Machine-learning estimates, not calculations

With surrogate r²SCAN+rVV10, we obtain for a Ni(100) [Fm-3m]/Lu2Ti2O7(110) [Fd-3m] junction (remark: this method failed a lab check: work of separation) a work of separation per unit area of 1.1 J/m².

With surrogate r²SCAN+rVV10, we obtain for a BaNbO3(100) [Pm-3m]/CuAlSe2(110) [I-42d] junction (remark: this method failed a lab check: work of separation) a work of separation per unit area of 1 J/m².

With surrogate r²SCAN+rVV10, we obtain for a Ti2AlC(0001) [P6_3/mmc]/BaAg2(011) [Imma] junction a work of separation per unit area of 2.1 J/m².

Calculations on a BaAg2(011) [Imma]/FeGa3(001) [P4_2/mnm] junction with surrogate r²SCAN+rVV10 (remark: this method failed a lab check: work of separation) yield a work of separation per unit area of 1.6 J/m².

Calculations on a ScB2(10-11) [P6/mmm]/Li2O(111) [Fm-3m] junction with surrogate r²SCAN+rVV10 (remark: this method failed a lab check: work of separation) yield a work of separation per unit area of 0.9 J/m².

Calculations on a HfB12(100) [Fm-3m]/MoGe2(101) [Pnma] junction with surrogate r²SCAN+rVV10 yield a work of separation per unit area of 2.9 J/m².

Calculations on a Co2MnSn(100) [Fm-3m]/Cr(100) [Im-3m] junction with surrogate r²SCAN+rVV10 yield a work of separation per unit area of 4.8 J/m².

With surrogate r²SCAN+rVV10, we obtain for a Hf(10-11) [P6_3/mmc]/GeTe(110) [Fm-3m] junction (remark: this method failed a lab check: work of separation) a work of separation per unit area of 2.4 J/m².

With surrogate r²SCAN+rVV10, we obtain for the Zr-ended Zr2SnC(0001)/Au(111) interface (remark: this method has passed no lab check, and failed one on pairs that react) an interface separation energy of 3.9 J/m².

With surrogate r²SCAN+rVV10, we obtain for a La(100) [Fm-3m]/Sr(0001) [P6_3/mmc] junction a work of separation per unit area of 1.1 J/m².

With surrogate r²SCAN+rVV10, we obtain for a Pt2Si(112) [I4/mmm]/LaSn3(110) [Pm-3m] junction a work of separation per unit area of 2.3 J/m².

With surrogate r²SCAN+rVV10, we obtain for a HfC(100) [Fm-3m]/ZrRh3(111) [Pm-3m] junction a work of separation per unit area of 3.2 J/m².

Calculations on a NiSi2(111) [Fm-3m]/BaBr2(101) [Pnma] junction with surrogate r²SCAN+rVV10 (remark: this method failed a lab check: work of separation) yield a work of separation per unit area of 0.4 J/m².

Calculations on the Ti-ended Ti5Si3(0001)/La(111) interface with surrogate r²SCAN+rVV10 (remark: this method has passed no lab check, and failed one on pairs that react) yield an interface separation energy of 2.5 J/m².

Calculations on a MgPd(110) [Pm-3m]/PbCl2(101) [Pnma] junction with surrogate r²SCAN+rVV10 (remark: this method failed a lab check: work of separation) yield a work of separation per unit area of 0.8 J/m².

With surrogate r²SCAN+rVV10, we obtain for a TaGe2(10-10) [P6_222]/SnO2(110) [P4_2/mnm] junction (remark: this method failed a lab check: work of separation) a work of separation per unit area of 2.3 J/m².

With surrogate r²SCAN+rVV10, we obtain for Pm-3m ScRh3(100) on Pm-3m Cu3Au(111) a work of separation per unit area of 3.5 J/m².

With surrogate r²SCAN+rVV10, we obtain for a ScS(100) [Fm-3m]/CuAu(001) [P4/mmm] junction a work of separation per unit area of 1.7 J/m².

With surrogate r²SCAN+rVV10, we obtain for an Ag2GeO3(011) [P2_12_12_1]/Ag2SiO3(011) [P2_12_12_1] junction a work of separation per unit area of 1.9 J/m².

With surrogate r²SCAN+rVV10, we obtain for a Cs(110) [Im-3m]/HfTe2(0001) [P-3m1] junction a work of separation per unit area of 0.8 J/m².

Calculations on P-3m1 PtSe2(0001) on P42/nmc HfO2(101) with surrogate r²SCAN+rVV10 (remark: this method failed a lab check: work of separation) yield a work of separation per unit area of 0.6 J/m².

Calculations on an AcH2(110) [Fm-3m]/SiO2(100) [I-42d] junction with surrogate r²SCAN+rVV10 (remark: this method failed a lab check: work of separation) yield a work of separation per unit area of 2.3 J/m².

Calculations on a W(110) [Im-3m]/Pd(100) [Fm-3m] junction with surrogate r²SCAN+rVV10 yield a work of separation per unit area of 5.3 J/m².

With surrogate r²SCAN+rVV10, we obtain for the Ti2N(101)/Ir(001) interface (remark: this method has passed no lab check, and failed one on pairs that react) an interface separation energy of 4.6 J/m².

With surrogate r²SCAN+rVV10, we obtain for Fm-3m LaSe(100) on I4/mmm SrGa4(112) a work of separation per unit area of 1.3 J/m².

Calculations on a Ta(100) [Im-3m]/HfO2(10-1) [P2_1/c] junction with surrogate r²SCAN+rVV10 (remark: this method failed a lab check: work of separation) yield a work of separation per unit area of 2.7 J/m².

With surrogate r²SCAN+rVV10, we obtain for a SiO2(100) [I-42d]/LiCl(100) [Fm-3m] junction a work of separation per unit area of 0.9 J/m².

With surrogate r²SCAN+rVV10, we obtain for a HfC(100) [Fm-3m]/MgSiAs2(110) [I-42d] junction (remark: this method failed a lab check: work of separation) a work of separation per unit area of 1.4 J/m².

With surrogate r²SCAN+rVV10, we obtain for a NiMnSb(110) [F-43m]/YRh2(110) [Fd-3m] junction a work of separation per unit area of 3.2 J/m².

Calculations on a Cr(100) [Im-3m]/MoO2(100) [P4_2/mnm] junction with surrogate r²SCAN+rVV10 yield a work of separation per unit area of 2.4 J/m².

With surrogate r²SCAN+rVV10, we obtain for a Cr(110) [Im-3m]/Si2N2O(110) [Cmc2_1] junction (remark: this method failed a lab check: work of separation) a work of separation per unit area of 2.4 J/m².

Calculations on a WP2(010) [Cmc2_1]/B(01-12) [R-3m] junction with surrogate r²SCAN+rVV10 (remark: this method failed a lab check: work of separation) yield a work of separation per unit area of 3.5 J/m².